{"compound": "K7NaAs2Se", "space_group": "P1", "method": "ML-r²SCAN+rVV10", "hole mass [m_e]": 6.1}